Cu(001) on Zr-ended CaZrO3(010) (orthorhombic perovskite structure) by ML-r2SCAN+rVV10 with HSE06 band edges → electron barrier 2.17 eV